Predictions of a model fitted to DFT for known or invented materials (not simulated directly).

AgMgHgSiSe4 (space group P-1) | ML-r²SCAN (remark: without LO-TO splitting) | highest zone-center phonon frequency: 458 cm⁻¹
amorphous Tb0.7Zr0.3O1.65 deposited on monolayer MoS2 | ML-r2SCAN with hybrid band edges (remark: a learned potential made the glass; this method failed a lab check; 4f levels left out) | electron barrier: 3.22 eV
(010)-oriented Cu4Zn3Ba2Se3S6 surface (space group P1) | ML-r²SCAN | surface energy: 0.40 J/m²
Hf3Si2/6H-SiC(0001) interface | ML-r²SCAN | interface energy: 1.80 J/m²
(110)-oriented Ge6SnWS8 surface (space group F-43m) | ML-r²SCAN | surface energy: 0.18 J/m²
(121)-oriented Fe2Ti4NdLa2 surface (space group Immm) | ML-r²SCAN | work function: 3.06 eV
GaBP2 (space group I-42d) | ML-r²SCAN | bulk modulus: 121 GPa
crystalline Hf3ZrC4 on amorphous SiO2 | ML-r²SCAN (remark: a learned potential made the glass) | unrelaxed work of separation: 1.01 J/m²